{"compound": "Pt4P", "space_group": "R-3m", "method": "ML-r²SCAN", "shear modulus [GPa]": 58}
{"compound": "C6H5BrN2O2", "space_group": "Pna2_1", "method": "ML-r2SCAN+rVV10", "shear modulus [GPa]": 6.1}
{"compound": "Y6SiSe5", "space_group": "C2/m", "method": "ML-r²SCAN", "shear modulus [GPa]": 46.5}
{"compound": "InAuPd", "space_group": "Cm", "method": "ML-r²SCAN", "shear modulus [GPa]": 27.9}
{"compound": "La4SiGeSeS", "space_group": "R3m", "method": "ML-r2SCAN+rVV10", "shear modulus [GPa]": 38.3}
{"compound": "BiHf2Li5", "space_group": "P4/nmm", "method": "ML-r²SCAN", "shear modulus [GPa]": 24.7}
{"compound": "Au16Zr36C18PS", "space_group": "Pm", "method": "ML-r²SCAN", "shear modulus [GPa]": 64}
{"compound": "La6HfO16P2", "space_group": "I4/mmm", "method": "ML-r²SCAN", "shear modulus [GPa]": 49}
{"compound": "Sb10Sc3Se3", "space_group": "P-62m", "method": "ML-r2SCAN+rVV10", "shear modulus [GPa]": 19.2}
{"compound": "SnFeAg", "space_group": "Cm", "method": "ML-r²SCAN", "shear modulus [GPa]": 28.8}
{"compound": "La2Cs2S3", "space_group": "P-3m1", "method": "ML-r²SCAN", "shear modulus [GPa]": 12.0}
{"compound": "Sc10Be6CdH3C5", "space_group": "Im-3", "method": "ML-r²SCAN", "shear modulus [GPa]": 84}